# Estimates from a network trained on simulations for materials that may not exist (not first-principles results)

[ML-r2SCAN+rVV10 with HSE06 band edges] Pnma Ir2Si(010) on I4/mmm Ba2ZnN2(001) (remark: this method failed a lab check): electron barrier height = 0.9 eV
[ML-r2SCAN] IrSn3 [#62] (remark: without LO-TO splitting): highest-frequency Γ mode without LO–TO splitting = 192 cm^-1
[ML-r2SCAN] Ti3MnZn2Al3 [#189]: formation energy from the elements = -0.3 eV atom⁻¹
[ML-revTPSS] La4TaN5 [#87]: formation energy from the elements = -1.4 eV atom⁻¹
[ML-r2SCAN+rVV10 with HSE06 band edges] Fm-3m Cu(110) on Pbam Ca2SnO4(010) (remark: this method failed a lab check): electron barrier height = 1.3 eV
[ML-HSE06] BaTh(BO3)2 [#148], K incorporated on the Ba sublattice (remark: further charges may be stable): acceptor ionization energy (0/−) = 0.4 eV
[ML-HSE06] LiAgRuCu [#216]: estimated band gap = 0.0 eV
[ML-r2SCAN+rVV10] BiNbCl8(100) surface [#62]: surface energy γ = 0.1 J m-2
[ML-r2SCAN with HSE06 band edges] LuNbO4 (lutetium niobate) [#15], Cl incorporated on the O sublattice (remark: further charges may be stable): donor level (+/0) above Ev = 3.8 eV
[ML-HSE06] ZrTiRu2Te2(201) surface [#115], from the bulk band edges: ionization potential (IP) = 4.1 eV
[ML-r2SCAN+U] Zn2Fe3O8 [#186]: hole mass = 4 m₀
[ML-r2SCAN with HSE06 band edges] Ni3B in contact with diamond(110) (remark: this method failed a lab check): electron barrier height = 4.3 eV
[ML-r2SCAN] ω-hafnium, single germanium impurity atom: solution enthalpy referenced to the pure solute element = -0.6 eV
[ML-r2SCAN] FeLu on amorphous ZrO2 with 4.5 O/nm² between them (remark: a learned potential made the glass; this method failed a lab check): effective work function = 3.5 eV
[ML-HSE06] CuNiSeO [#160]: estimated band gap = 0.0 eV
[ML-RPBE] BaCa2Rh4As4(0001) surface [#147]: DFT-RPBE CH3 adsorption energy = 0.7 eV